Machine-learning estimates, not calculations

## Pb(110) on a BaPbO3(121) substrate
estimated r²SCAN+rVV10 results
remark: this method failed a lab check: work of separation
interfacial work of separation: 1.42 J m⁻²

## P6/mmm YCo5(10-10) on P-3m1 SnSe2(0001)
estimated r²SCAN+rVV10 results
remark: this method failed a lab check: work of separation
interfacial work of separation: 2.79 J m⁻²

## Mo2N(001) on a CaHBr(001) substrate
estimated r²SCAN+rVV10 results
remark: this method failed a lab check: work of separation
interfacial work of separation: 0.42 J m⁻²

## tetragonal MoO2(101) on a KCl(110) substrate
estimated r²SCAN+rVV10 results
remark: this method failed a lab check: work of separation
interfacial work of separation: 0.74 J m⁻²

## Cmcm Ta3N5(001) on P-3m1 AgScSe2(0001)
estimated r²SCAN+rVV10 results
interfacial work of separation: 1.4 J m⁻²

## Mo3Al2C(100) on a TiAlN2(001) [rock salt (100)] substrate
estimated r²SCAN+rVV10 results
interfacial work of separation: 3.85 J m⁻²

## HfC(100) on a Ta2N(10-10) substrate
estimated r²SCAN+rVV10 results
interfacial work of separation: 2.96 J m⁻²

## HfB2(10-11) on a Pd(100) substrate
estimated r²SCAN+rVV10 results
interfacial work of separation: 4.38 J m⁻²

## NaScO2(10-14) on a TiO2(100) [P4_2/mnm] substrate
estimated r²SCAN+rVV10 results
interfacial work of separation: 0.43 J m⁻²

## P63/mmc Hf2S(10-12) on Pmn21 WTe2(001)
estimated r²SCAN+rVV10 results
interfacial work of separation: 1.73 J m⁻²

## Cr3C(011) on a Sr2B2O5(001) substrate
estimated r²SCAN+rVV10 results
remark: this method failed a lab check: work of separation
interfacial work of separation: 1.97 J m⁻²

## P-43m Cu3TaS4(110) on R-3c Ga2O3(01-12)
estimated r²SCAN+rVV10 results
interfacial work of separation: 0.74 J m⁻²